Estimates from a network trained on simulations for real and hypothetical materials

Ca$_5$LaZn$_6$ (#65), neutral vacant zinc site, Zn-rich by ML-DFT (r2SCAN) -> formation enthalpy 0.64 eV
CuFe$_4$ (#68), neutral vacant iron site, Fe-rich by ML-DFT (r2SCAN) -> formation enthalpy 1.49 eV
Th$_2$Pd$_2$Sn (#127), neutral vacant tin site, Sn-rich by ML-DFT (r2SCAN) -> formation enthalpy 2.57 eV
Sr$_3$IrN$_3$ (#176), neutral vacant nitrogen site, N-rich by ML-DFT (r2SCAN) -> formation enthalpy 1.38 eV
Sc$_5$Ga$_3$ (#140), neutral vacant gallium site, Ga-rich by ML-DFT (r2SCAN) -> formation enthalpy 2.47 eV
Cs$_3$Al$_3$Si$_{20}$ (#223), neutral vacant aluminum site, Al-rich by ML-DFT (r2SCAN) -> formation enthalpy 2.36 eV
Sr$_9$Ca$_{10}$VPd$_{12}$ (#113), neutral vacant vanadium site, V-rich by ML-DFT (r2SCAN) -> formation enthalpy 0.17 eV
BeGe$_2$Te$_2$ (#164), neutral vacant germanium site, Ge-rich by ML-r²SCAN+rVV10 -> formation enthalpy 1.48 eV
K$_2$ZnGeTe$_4$ (#121), neutral vacant tellurium site, Te-rich by ML-r²SCAN+rVV10 -> formation enthalpy 1.44 eV
Sc$_2$GaO$_4$ (#15), neutral vacant oxygen site, O-rich by ML-DFT (r2SCAN) -> formation enthalpy 5.18 eV
Ca2GaSnN (P21/m), neutral N vacancy, N-rich by ML-DFT (r2SCAN) -> formation enthalpy 2.12 eV
LaZn$_2$B$_2$Mo$_4$ (#127), neutral vacant molybdenum site, Mo-rich by ML-DFT (r2SCAN) -> formation enthalpy 2.47 eV
ZnGe$_2$As$_2$ (#141), neutral vacant zinc site, Zn-rich by ML-DFT (r2SCAN) -> formation enthalpy 1.61 eV
Ti$_2$GeO$_6$ (#136), neutral vacant oxygen site, O-rich by ML-DFT (r2SCAN) -> formation enthalpy 4.47 eV
Ir$_2$Ga (#148), neutral vacant gallium site, Ga-rich by ML-DFT (r2SCAN) -> formation enthalpy 2.23 eV
Cu$_2$MoCa$_4$ (#121), neutral vacant copper site, Cu-rich by ML-DFT (r2SCAN) -> formation enthalpy 0.60 eV
Li6Zn2BC3 (P-6m2), neutral C vacancy, C-rich by ML-DFT (r2SCAN) -> formation enthalpy 2.33 eV
Ba$_3$SnSeTe$_3$ (#160), neutral vacant selenium site, Se-rich by ML-DFT (r2SCAN) -> formation enthalpy 4.11 eV
YInTe$_3$ (#36), neutral vacant tellurium site, Te-rich by ML-HSE06+D3 -> formation enthalpy 1.92 eV
ThZr$_{13}$ZnSnRh$_2$ (#146), neutral vacant thorium site, Th-rich by ML-DFT (r2SCAN) -> formation enthalpy 2.68 eV
Ru4MnBi2 (I4/mcm), neutral Bi vacancy, Bi-rich by ML-DFT (r2SCAN) -> formation enthalpy 1.87 eV
Sc$_3$Mg$_3$PtSi$_2$ (#189), neutral vacant silicon site, Si-rich by ML-DFT (r2SCAN) -> formation enthalpy 2.65 eV
Li$_8$Ti$_3$TaN$_8$ (#164), neutral vacant lithium site, Li-rich by ML-DFT (r2SCAN) -> formation enthalpy 0.32 eV
Li$_2$CdSnS$_4$ (#31), neutral vacant lithium site, Li-rich by ML-DFT (r2SCAN) -> formation enthalpy 4.00 eV
Sb2O3 (C2/m), neutral Sb vacancy, Sb-rich by ML-r²SCAN+rVV10 -> formation enthalpy 4.60 eV
AuSn$_4$ (#68), neutral vacant tin site, Sn-rich by ML-DFT (r2SCAN) -> formation enthalpy 0.29 eV
ThNi$_2$Si$_2$ (#36), neutral vacant thorium site, Th-rich by ML-DFT (r2SCAN) -> formation enthalpy 4.78 eV
Mn8Sb3MoP4 (P-1), neutral Mn vacancy, Mn-rich by ML-DFT (r2SCAN) -> formation enthalpy 0.76 eV
Al$_4$Pd$_3$V (#229), neutral vacant vanadium site, V-rich by ML-DFT (r2SCAN) -> formation enthalpy 0.83 eV
double perovskite Ba$_2$NiWO$_6$, neutral vacant nickel site, Ni-rich by ML-r²SCAN+U -> formation enthalpy 4.86 eV
Rb2K4O (P-6m2), neutral Rb vacancy, Rb-rich by ML-DFT (r2SCAN) -> formation enthalpy 0.90 eV
Ti$_2$CCl$_2$ (#166), neutral vacant chlorine site, Cl-rich by ML-r²SCAN+rVV10 -> formation enthalpy 3.69 eV